These calculated values have been blurred a little, so none is exact

Calculations on migration of the Ca interstitial in bixbyite yttrium sesquioxide (Ia$\bar{3}$) (doubly positive) with approximate DFT-r2SCAN yield a migration energy (E$_{m}$) for three-dimensional transport of 1.59 eV.